Estimates, from a fitted model

For each compound: ML-estimated index of refraction; ML-estimated linear thermal expansion coefficient [10⁻⁶/K]; ML-estimated room-temperature thermal conductivity [W/(cm K)]; ML-estimated characteristic Debye temperature [K]; ML-estimated formation enthalpy per atom [eV/atom]
AgF₆PbY = 1.69 21.2 0.0079 270 -2.95
DyO₁₈S₃V₃ = 1.85 10.2 0.024 400 -2.10
F₂Fe₂O₇P₂ = 1.80 10.5 0.047 500 -2.33
Lu₂S₃SiTe₂ = 2.77 11.0 0.014 210 -1.41
BrO = 1.93 47.1 0.022 140 -0.07
Cr₂Mn₃O₆ = 2.20 7.6 0.057 520 -2.24
BaF₂H₄O₂ = 1.51 24.5 0.014 310 -2.06
Zn₀.₈₁Mn₀.₁₉Se = 2.47 7.9 0.043 250 -0.86
Hf₂N₂S (P6₃/mmc, No. 194) = 2.79 7.0 0.11 410 -1.99
Zn₀.₆₇Cd₀.₃₃O = 2.09 4.2 0.12 350 -1.61
TlGa₀.₉₂In₀.₀₈S₂ = 2.59 11.1 0.0073 180 -0.70
Al₂Ni₃O₆ (Pnnm, No. 58) = 1.97 10.1 0.08 660 -2.26
Cl₃H₄HgP = 1.81 31.9 0.0066 150 -0.49
Zn₀.₉₅Cd₀.₀₅Se = 2.45 7.9 0.073 270 -0.85
Al₂O₆SnSr = 1.83 7.7 0.040 560 -3.00
B₃Cd₄O₁₀Sm = 1.86 8.0 0.021 370 -2.28
AsH₁₀N₃O₂S (P-1, No. 2) = 1.63 26.2 0.013 300 -0.47
Ga₂Se₆Tl₂W = 2.92 12.2 0.0066 160 -0.55
Cu₀.₈Ni₀.₂₅Mn₀.₀₁Ge₀.₉₆H₆O₆ = 1.68 15.0 0.025 480 -1.22
Ho6Cu2Ge7H2O26 = 1.86 6.6 0.029 430 -2.54
BeNa₂O₄Ti = 1.75 14.0 0.034 560 -2.77
Eu₂HfO₁₁Tl₄ = 2.33 8.1 0.020 300 -2.08
Ca6HfO8 = 1.85 11.4 0.045 540 -3.44
B₂KS₆Sb = 2.30 22.4 0.013 220 -0.65